{"compound": "CdZnInSbS2", "space_group": "No. 8", "method": "ML-DD-r²SCANH with spin-orbit coupling", "estimated VBM–CBM gap [eV]": 0.99}
{"compound": "Ca14HgZnO16", "space_group": "No. 99", "method": "ML-HSE06", "estimated VBM–CBM gap [eV]": 3.00}